# Predictions of a model fitted to DFT

- trigonal CuSn2Sb3 [P3m1]: an ML model of the bands' velocities (r2SCAN, with PBEsol's spin-orbit correction) Drude plasma frequency calculated with r2SCAN 2.67 eV
- In7Ge19Sb26Te48 glass: ML-r2SCAN with HSE06's shift (remark: a learned potential made the glass; this method failed a lab check) estimated Tauc optical gap 0.45 eV